Machine-learning estimates for known or invented materials (not simulated directly)

ML-r2SCAN+U and HSE06 predicts that Ba2Sr6CuF18 [P-1, No. 2] has a static dielectric constant of 9.